Rough figures, taken from calculations and perturbed at random

We ran approximate HSE06 on fluorine in place of one oxygen atom next to a vacancy on the oxygen site in polar orthorhombic HfO2 and found that its reaction energy gain for F_O(+1) + v_O(-1) → F_O–v_O(0) is 0.1 eV.

When interstitial Br diffusion in BN (P63/mmc) (hexagonal, charge -1) is calculated with approximate r2SCAN, the migration energy (within the (0 0 1) plane) is 0.31 eV.